Estimates for ideal, clean interfaces

formula & method & remark & work of separation [J/m²] \\
\hline
Pm-3m Ni3Si(100) on P4/nmm SnO(001) & ML-r2SCAN+rVV10 & this method failed a lab check: work of separation & 2.1 \\